# Properties predicted by machine learning for known or invented materials (not calculations)

| crystal | symmetry | case | method | result |
|---|---|---|---|---|
| Ga3YZn | I4mm | - | ML-r2SCAN | shear modulus 34.0 GPa |
| Lu2S9Zr3 | R-3m | (0001) face | an ML model of the study of adsorption in HSE06+D4 (starting from r2SCAN's structures) | adsorption energy of H by HSE06+D4 0.81 eV |
| Ba2EuUO6 | P21/c | - | ML-r2SCAN | shear modulus 44.9 GPa |
| BO7VZn3 | P-6 | - | ML-r2SCAN | mean electron effective mass 5.3 m_e |